{"compound": "P63/mcm Sc5Si3(10-10) on P-3m1 CaMg2As2(0001)", "method": "ML-r2SCAN+rVV10", "remark": "this method failed a lab check", "work of separation W_sep [J/m^2]": 1.56}
{"compound": "C28H24Cd2N6O12", "space_group": "P-1, no. 2", "method": "ML-r2SCAN meta-GGA", "ion-clamped dielectric constant (r²SCAN)": 2.92}
{"compound": "Y2Mg3Sc4Mo3O18", "space_group": "P21/c, no. 14", "method": "ML-r2SCAN meta-GGA", "estimated electronic band gap [eV]": 0.48}
{"compound": "monolayer PtSe2 on Ti(0001)", "method": "ML-r2SCAN+rVV10 with HSE06 band edges", "remark": "this method failed a lab check", "Schottky barrier to the conduction band [eV]": 1.52}
{"compound": "Cs4SeBr2", "space_group": "I41/amd, no. 141", "method": "ML-r2SCAN+rVV10", "remark": "without LO-TO splitting", "highest Γ-point phonon frequency [cm^-1]": 135}
{"compound": "ScGa2 contact on Cd2SeTe(001)", "method": "ML-r2SCAN meta-GGA", "interfacial energy [J/m^2]": -0.02}
{"compound": "amorphous Ti53Ge35La7Al5 oxide", "method": "ML-r2SCAN+rVV10", "remark": "a learned potential made the glass", "ΔE_form [eV/atom]": -2.77}
{"compound": "LaInO3/KNbO3 heterojunction, strained to KTaO3 (001)", "method": "an ML model of a dielectric-dependent hybrid + spin-orbit coupling", "remark": "this method failed a lab check", "band offset VBM(first layer) − VBM(second layer) [eV]": 0.10}
{"compound": "Y2MnSbO7", "space_group": "Imma, no. 74", "method": "ML-r2SCAN+U+rVV10", "estimated electronic band gap [eV]": 0.60}
{"compound": "Ga2Sc2As2O9", "space_group": "Pbam, no. 55", "system": "sulfur replacing arsenic (SAs)", "method": "ML-r2SCAN with HSE06 band edges", "remark": "further charges may be stable", "(0/+) CTL above the VBM [eV]": 2.72}
{"compound": "Cs2PtCl6(110)/ZnGa2S4(100) junction", "method": "ML-r2SCAN+rVV10 with HSE06 band edges", "band offset VBM(film) − VBM(substrate) [eV]": -0.25}
{"compound": "a-Co38B62", "method": "ML-r2SCAN meta-GGA", "remark": "a learned potential made the glass", "mass per unit volume [g/cc]": 6.66}
{"compound": "lanthanum tin sulfide La12Sn5S28", "space_group": "P1, no. 1", "method": "ML-r2SCAN+rVV10", "estimated electronic band gap [eV]": 1.91}
{"compound": "Tl4GeAs2Te (102) surface", "space_group": "I-42m, no. 121", "method": "ML-r2SCAN+rVV10", "surface energy σ [J/m^2]": 0.37}
{"compound": "Ba4Bi2O", "space_group": "I4mm", "method": "ML-HSE06 hybrid DFT", "high-frequency dielectric constant ε∞": 8.5}
{"compound": "KSrBiMoO6", "space_group": "Pna21", "method": "ML-HSEsol", "estimated electronic band gap [eV]": 4.08}
{"compound": "trimanganese silicide", "space_group": "P63/mmc, no. 194", "method": "ML-r2SCAN meta-GGA", "Drude plasma frequency [eV]": 3.04}
{"compound": "a-Si0.56Ga0.44O0.946N0.556", "method": "ML-r2SCAN+rVV10", "remark": "a learned potential made the glass", "mass per unit volume [g/cc]": 3.64}
{"compound": "a-Si5Te42Se53", "method": "ML-r2SCAN+rVV10", "remark": "a learned potential made the glass", "elastic modulus [GPa]": 15.7}
{"compound": "Sr2PdGeSn4 (100) surface", "space_group": "Amm2, no. 38", "method": "ML-r2SCAN meta-GGA", "workfunction [eV]": 3.73}
{"compound": "CaAg contact on c-BN(001)", "method": "ML-r2SCAN with HSE06 band edges", "remark": "this method failed a lab check", "Schottky barrier to the conduction band [eV]": 3.10}
{"compound": "Rb8CaMn3Tl8Cl24", "space_group": "P21", "method": "ML-r2SCAN+U+rVV10", "estimated electronic band gap [eV]": 3.52}
{"compound": "Rb2AsO3F", "space_group": "Pnma, no. 62", "method": "ML-r2SCAN meta-GGA", "low-frequency dielectric constant": 6.38}
{"compound": "Ba7SrMn8O24", "space_group": "Pm", "method": "ML-r2SCAN+U", "G-modulus [GPa]": 52}
{"compound": "Na2GaBO4", "space_group": "I-4, no. 82", "method": "ML-r2SCAN+U", "estimated electronic band gap [eV]": 4.63}
{"compound": "KBrF2", "space_group": "R-3m, no. 166", "method": "ML-r2SCAN meta-GGA", "me* [m0]": 1.01}
{"compound": "Al5C3N(0001) on top of NbO(100), coincidence cell 2", "method": "ML-r2SCAN+rVV10", "remark": "this method failed a lab check", "work of separation W_sep [J/m^2]": 2.74}
{"compound": "amorphous Fe43La30Si27 oxide", "method": "ML-r2SCAN with HSE06's shift", "remark": "a learned potential made the glass; this method failed a lab check", "estimated Tauc gap [eV]": 4.49}
{"compound": "amorphous 78.5ZnO·10.5B2O3·11SnO2", "method": "ML-r2SCAN+rVV10", "remark": "a learned potential made the glass", "elastic modulus [GPa]": 91}
{"compound": "chalcopyrite zinc germanium dinitride (110) surface", "method": "ML-r2SCAN+U", "ionisation energy [eV]": 6.09}
{"compound": "Sc2OSe2 (100) surface", "space_group": "P4/nmm, no. 129", "system": "from the bulk band edges", "method": "ML-r2SCAN+rVV10", "ionisation energy [eV]": 5.12}
{"compound": "GeHf2PdO", "space_group": "I4/mcm, no. 140", "method": "ML-r2SCAN meta-GGA", "estimated electronic band gap [eV]": 0.00}